Within ML-r²SCAN, AgPd₉La₂ (P4/mmm) is found to have a solar absorptance of an opaque sample of 48.7 %.